Neural-network predictions for possibly hypothetical materials:

Calculations on Li2Mn2O9S2 (space group P4_2, no. 77) with ML-HSE06 yield an estimated band-gap energy of 4.0 eV.
Calculations on amorphous Y45Al28Si27 oxynitride with 25% N with ML-HSE06 (remark: a learned potential made the glass) yield an estimated band gap including tail states of 4.3 eV.
Calculations on Tl3AsO3 (space group R3m, no. 160) with ML-r2SCAN+rVV10 yield a bulk modulus of 26 GPa.
With ML-r2SCAN, we obtain for the (10-12) surface of Sc2RuPdC (space group P63mc) a surface formation energy of 1.8 J/m2.
Calculations on TcCo2O4 (space group P6_222, no. 180) with ML-r2SCAN yield a bulk modulus of 176 GPa.
Calculations on Zr0.46Hf0.33Al0.21O1.474N0.281 glass with ML-r2SCAN+rVV10 (remark: a learned potential made the glass) yield a density of 6.6 g/cm3.
Calculations on amorphous Sn69In17W14 oxide with ML-r2SCAN with HSE06's shift (remark: a learned potential made the glass; this method failed a lab check) yield an estimated optical band gap Eg from the Tauc plot of 3.0 eV.
With ML-r2SCAN+rVV10 with HSE06 band edges, we obtain for Fm-3m CaS(100) on Ia-3 Lu2O3(100) a ΔEv (CaS relative to Lu2O3) of 1.5 eV.